Estimated by a model fitted to DFT

{"compound": "film of Mo3Ge(110) on cubic C(110)", "method": "surrogate r²SCAN+rVV10", "remark": "this method failed a lab check: work of separation", "work of separation [J/m²]": 4.99}